ML-r2SCAN meta-GGA predicts that hexagonal CaYPd6 (P-6m2, #187) has an interband part of Im ε(ω) at a photon energy of 0.75 eV of 28.0.